Estimates from a network trained on simulations for materials that may not exist.

| crystal | functional | remark | W_sep [J/m^2] |
|---|---|---|---|
| Ccce AuSn4(110) on F-43m InP(111)B | ML-r2SCAN+rVV10 | this method failed a lab check | 1.16 |
| Cu(111) grown on PbF2(111), coincidence cell 3 | ML-r2SCAN+rVV10 | this method failed a lab check | 0.66 |
| CaF2(110) grown on Ge3N4(10-10) | ML-r2SCAN+rVV10 | this method failed a lab check | 1.15 |
| Zr3Al3C5(0001) grown on t-ZrO2(100), coincidence cell 2 | ML-r2SCAN+rVV10 | this method failed a lab check | 1.96 |
| Cu(111) grown on cubic ZrO2(111) | ML-r2SCAN+rVV10 | this method failed a lab check | 0.90 |
| cubic C(110) grown on B6P(0001) | ML-r2SCAN+rVV10 | this method failed a lab check | 4.97 |
| P63/mmc AuSn(10-11) on P6/mmm ZrB2(10-11) | ML-r2SCAN+rVV10 | this method failed a lab check | 2.40 |
| NbB2(10-11) grown on GaF3(0001) | ML-r2SCAN+rVV10 | this method failed a lab check | 1.24 |